Machine-learning estimates, not calculations

{"compound": "rhombohedral KErS₂(0001) on hexagonal Al₅C₃N(0001)", "method": "ML-predicted r2SCAN+rVV10", "work of separation [J/m^2]": 0.3}
{"compound": "Zn(0001) on Sn-ended CaSnO3(010) (orthorhombic perovskite structure)", "method": "ML-predicted r2SCAN+rVV10", "remark": "this method failed a lab check: a work of adhesion's change between two substrates", "work of separation [J/m^2]": 1.1}
{"compound": "orthorhombic AuSn₄(010) on cubic RbCl(100)", "method": "ML-predicted r2SCAN+rVV10", "remark": "this method failed a lab check: work of separation", "work of separation [J/m^2]": 0.3}
{"compound": "rutile IrO₂(100) on tetragonal BaTiO₃(110)", "method": "ML-predicted r2SCAN+rVV10", "remark": "this method failed a lab check: work of separation", "work of separation [J/m^2]": 2.2}
{"compound": "CrB-type TaB(001) on rutile IrO₂(100)", "method": "ML-predicted r2SCAN+rVV10", "work of separation [J/m^2]": 4.9}
{"compound": "hexagonal AlB₂(101̄2) on cubic Ti₂C(110)", "method": "ML-predicted r2SCAN+rVV10", "work of separation [J/m^2]": 4.2}
{"compound": "P3121 GeO2(10-10) on F-43m AlP(110)", "method": "ML-predicted r2SCAN+rVV10", "work of separation [J/m^2]": 2.1}
{"compound": "fcc Pt(100) on orthorhombic YGe(001)", "method": "ML-predicted r2SCAN+rVV10", "work of separation [J/m^2]": 4.1}
{"compound": "tetragonal MnPd(001) on η′-Cu₆Sn₅(001)", "method": "ML-predicted r2SCAN+rVV10", "work of separation [J/m^2]": 3}
{"compound": "cubic RhSi(100) on hexagonal Nb₃S₄(101̄0)", "method": "ML-predicted r2SCAN+rVV10", "work of separation [J/m^2]": 1.8}
{"compound": "AlB2-type YSi₂(101̄0) on orthorhombic La₃TaO₇(001)", "method": "ML-predicted r2SCAN+rVV10", "remark": "this method failed a lab check: work of separation", "work of separation [J/m^2]": 1.1}
{"compound": "orthorhombic Ag₂BaSnS₄(001) on orthorhombic Ba₂ZnAs₂(010)", "method": "ML-predicted r2SCAN+rVV10", "work of separation [J/m^2]": 0.8}
{"compound": "C15 YPt₂(111) on tetragonal Y₂BiO₂(001)", "method": "ML-predicted r2SCAN+rVV10", "work of separation [J/m^2]": 3.1}
{"compound": "Cmcm ZrSi(010) on R-3m HgIn(10-14)", "method": "ML-predicted r2SCAN+rVV10", "work of separation [J/m^2]": 1.5}
{"compound": "cubic HfW₂(111) on hexagonal Nb₄AlC₃(0001)", "method": "ML-predicted r2SCAN+rVV10", "work of separation [J/m^2]": 6.1}
{"compound": "Fm-3m Rb2SnCl6(111) on Fm-3m Cs2TeCl6(111)", "method": "ML-predicted r2SCAN+rVV10", "work of separation [J/m^2]": 0.3}
{"compound": "I41/amd CaCrO4(110) on Immm Na2PtO2(011)", "method": "ML-predicted r2SCAN+rVV10", "work of separation [J/m^2]": 0.7}
{"compound": "hexagonal LaCu₂(101̄1) on fcc Cu(111)", "method": "ML-predicted r2SCAN+rVV10", "work of separation [J/m^2]": 2.6}
{"compound": "P63/mmc TaS2(0001) on P63/mmc WSe2(0001)", "method": "ML-predicted r2SCAN+rVV10", "remark": "this method failed a lab check: work of separation", "work of separation [J/m^2]": 0.4}
{"compound": "fcc Al(111) on rhombohedral BaGeF₆(112̄0)", "method": "ML-predicted r2SCAN+rVV10", "remark": "this method failed a lab check: work of separation", "work of separation [J/m^2]": 0.3}
{"compound": "F-43m InP(110) on I4/mmm KrF2(112)", "method": "ML-predicted r2SCAN+rVV10", "work of separation [J/m^2]": 3.8}
{"compound": "cubic NiAl(110) on tetragonal MnAl(001)", "method": "ML-predicted r2SCAN+rVV10", "work of separation [J/m^2]": 3.4}
{"compound": "A15 Nb₃Au(100) on orthorhombic ScGe(111)", "method": "ML-predicted r2SCAN+rVV10", "work of separation [J/m^2]": 3.1}
{"compound": "cubic MgPd(110) on rhombohedral NiS(112̄0)", "method": "ML-predicted r2SCAN+rVV10", "work of separation [J/m^2]": 1.8}